junction between lanthanum yttrium oxide and Ca0.5Pb0.5ZrO3, (001) orientation, at the in-plane lattice constant of PrYO3 by an ML model of a dielectric-dependent hybrid with spin–orbit coupling (remark: this method failed a lab check) -> band offset CBM(Ca0.5Pb0.5ZrO3) − CBM(LaYO3) -1.8 eV
junction between BaTi0.5Ge0.5O3 and Ba0.5Pb0.5HfO3, (001) orientation, at the in-plane lattice constant of BaTi0.5Ge0.5O3 by an ML model of a dielectric-dependent hybrid with spin–orbit coupling (remark: this method failed a lab check) -> band offset CBM(Ba0.5Pb0.5HfO3) − CBM(BaTi0.5Ge0.5O3) 0.0 eV
junction between sodium tantalate and lanthanum scandate, (001) orientation, at the in-plane lattice constant of KTaO3 by an ML model of a dielectric-dependent hybrid with spin–orbit coupling (remark: this method failed a lab check) -> band offset CBM(LaScO3) − CBM(NaTaO3) 2.3 eV
Ca0.5Pb0.5HfO3/PbSn0.25Ti0.75O3 on BiScO3(001) by an ML model of a dielectric-dependent hybrid with spin–orbit coupling (remark: this method failed a lab check) -> band offset CBM(PbSn0.25Ti0.75O3) − CBM(Ca0.5Pb0.5HfO3) -2.0 eV
BaSnO3/SrZrO3 on CaZr0.5Ge0.5O3(001) by an ML model of a dielectric-dependent hybrid with spin–orbit coupling (remark: this method failed a lab check) -> band offset CBM(SrZrO3) − CBM(BaSnO3) 2.4 eV
Ba0.5Ca0.5ZrO3/BaZrO3 on SrTi0.75Ge0.25O3(001) by an ML model of a dielectric-dependent hybrid with spin–orbit coupling (remark: this method failed a lab check) -> band offset CBM(BaZrO3) − CBM(Ba0.5Ca0.5ZrO3) -0.3 eV
β-Ga2O3/β-AlIn0.25Ga0.75O3 on β-Al0.5Ga1.5O3(−201) by an ML model of a dielectric-dependent hybrid with spin–orbit coupling (remark: this method failed a lab check) -> band offset CBM(β-AlIn0.25Ga0.75O3) − CBM(β-Ga2O3) 0.6 eV
AgNbO3/K0.5Na0.5NbO3 on SrTiO3(001) by an ML model of a dielectric-dependent hybrid with spin–orbit coupling (remark: this method failed a lab check) -> band offset CBM(K0.5Na0.5NbO3) − CBM(AgNbO3) 0.1 eV
junction between SrZr0.75Ti0.25O3 and LaSc0.25Y0.75O3, (001) orientation, at the in-plane lattice constant of PrScO3 by an ML model of a dielectric-dependent hybrid with spin–orbit coupling (remark: this method failed a lab check) -> band offset CBM(LaSc0.25Y0.75O3) − CBM(SrZr0.75Ti0.25O3) 2.2 eV
PbHfO3/PbZrO3 on SrZr0.25Hf0.75O3(001) by an ML model of a dielectric-dependent hybrid with spin–orbit coupling (remark: this method failed a lab check) -> band offset CBM(PbZrO3) − CBM(PbHfO3) 0.1 eV
junction between BaHf0.75Ti0.25O3 and PbZr0.25Ge0.75O3, (001) orientation, at the in-plane lattice constant of SrHf0.75Ti0.25O3 by an ML model of a dielectric-dependent hybrid with spin–orbit coupling (remark: this method failed a lab check) -> band offset CBM(PbZr0.25Ge0.75O3) − CBM(BaHf0.75Ti0.25O3) -0.5 eV
junction between silver tantalate and strontium stannate, (001) orientation, at the in-plane lattice constant of SrSn0.75Ti0.25O3 by an ML model of a dielectric-dependent hybrid with spin–orbit coupling (remark: this method failed a lab check) -> band offset CBM(SrSnO3) − CBM(AgTaO3) 0.0 eV
CaSnO3/YGaO3 on BaSnO3(001) by an ML model of a dielectric-dependent hybrid with spin–orbit coupling (remark: this method failed a lab check) -> band offset CBM(YGaO3) − CBM(CaSnO3) 1.5 eV
junction between Ca0.5Pb0.5HfO3 and barium stannate, (001) orientation, at the in-plane lattice constant of Ba0.5Sr0.5Hf0.25Sn0.75O3 by an ML model of a dielectric-dependent hybrid with spin–orbit coupling (remark: this method failed a lab check) -> band offset CBM(BaSnO3) − CBM(Ca0.5Pb0.5HfO3) -2.7 eV
junction between strontium stannate and potassium tantalate, (001) orientation, at the in-plane lattice constant of NdScO3 by an ML model of a dielectric-dependent hybrid with spin–orbit coupling (remark: this method failed a lab check) -> band offset CBM(KTaO3) − CBM(SrSnO3) -0.2 eV
junction between silver tantalate and AgTa0.5Sb0.5O3, (001) orientation, at the in-plane lattice constant of SrTi0.25Ge0.75O3 by an ML model of a dielectric-dependent hybrid with spin–orbit coupling (remark: this method failed a lab check) -> band offset CBM(AgTa0.5Sb0.5O3) − CBM(AgTaO3) 0.3 eV